# Properties predicted by machine learning (not calculations)

ML-hybrid DFT (HSE06) predicts that interstitial O in SnP2O7 (Fmm2) (remark: further charges may be stable) has a trap level Et − Ev (+/0) of 1.77 eV. ML-HSE06 + spin-orbit coupling predicts that the interface of In0.375Al0.625As with In0.3125Al0.6875As0.9375P0.0625, pseudomorphic on InAs(001) (remark: this method failed a lab check) has a valence band discontinuity ΔEv (positive if higher in In0.375Al0.625As) of 0.01 eV. ML-hybrid DFT (HSE06) predicts that Y_Au in Au6S8SnW (#216) (remark: further charges may be stable) has a trap level Et − Ev (+/0) of 0.89 eV. ML-r2SCAN+rVV10 predicts that a Td-MoTe2 contact to 1L MoSSe (Se side down) has a rigid work of separation of 0.27 J/m2. ML-HSE06 + spin-orbit coupling gives the interface of In0.4375Ga0.5625As with GaAs0.8125P0.1875, pseudomorphic on InP(110) (remark: this method failed a lab check) a conduction band discontinuity ΔEc (positive if higher in GaAs0.8125P0.1875) of 0.08 eV. ML-DFT (r2SCAN) predicts that the InGaAs2(001)/NiBi2 interface has an interfacial energy σ of 0.49 J/m2. ML-DFT (r2SCAN) predicts that C2LaSTa4 (#187) has a ΔEf of -0.73 eV atom⁻¹. ML-DFT (r2SCAN) predicts that the Ge(110)/ZrZn2 interface has an interfacial energy σ of 0.27 J/m2. ML-hybrid DFT (HSE06) predicts that Au3As (Pmmn) has an estimated band-gap energy of 0.00 eV. ML-hybrid DFT (HSE06) predicts that Lu2O4 (#12) has a high-frequency dielectric constant of 3.71. ML-DFT (r2SCAN) gives the InGaP2(110)/NbTe2 interface an interfacial energy σ of 0.74 J/m2. ML-DFT (r2SCAN) gives the (111) surface plane of GeNdNi (#216) a surface energy γ of 0.99 J/m2. ML-DFT (r2SCAN) gives the β-Ga2O3(001)/Ag3Sn interface an interfacial energy σ of 1.32 J/m2. ML-DFT (r2SCAN) gives KCuH (Pnma) an electron band mass of 0.61 m_0. ML-r2SCAN+rVV10 with HSE06 band edges predicts that P63/mmc BaAgP(10-10) on R-3m LaCuO2(11-20) has a valence band discontinuity ΔEv (positive if higher in BaAgP) of 2.17 eV. ML-r2SCAN+rVV10 gives BrCs2FrO (#123) an effective mass of holes of 1.20 m_0. an ML model of a dielectric-dependent hybrid + spin-orbit coupling gives β-Al0.25In0.25Ga1.5O3/β-Al1.5Ga0.5O3 on β-Al0.5In0.25Ga1.25O3(010) (remark: this method failed a lab check) a conduction band discontinuity ΔEc (positive if higher in β-Al1.5Ga0.5O3) of 1.44 eV. ML-r2SCAN with HSE06 band edges gives Nd on the Ge site in Ge<sub>5</sub>Si<sub>11</sub> (P1) (remark: further charges may be stable; 4f levels left out) a trap level Et − Ev (0/-) of 0.25 eV. ML-DFT (r2SCAN) predicts that the 3C-SiC(001)/ScSe interface has an interfacial energy σ of 1.56 J/m2. ML-r2SCAN+rVV10 gives a Bi(01-12) contact to 1L SnSe2 a rigid work of separation of 0.41 J/m2. ML-DFT (r2SCAN) predicts that amorphous Fe0.62Co0.27Zr0.07B0.04 (remark: a learned potential made the glass) has an energy of formation of 0.05 eV atom⁻¹. ML-DFT (r2SCAN) gives Rb2Be(CS3)2 (Immm) a G of 6.4 GPa. ML-r2SCAN, quasi-harmonic to first order gives B8LiTa3 (#191) a mean linear thermal expansion coefficient at 300 K from r2SCAN of 6.4 ppm/°C. ML-DFT (r2SCAN) predicts that La3Cu2In3 (Cmcm) has a Drude plasma energy ħΩ_p of 2.33 eV.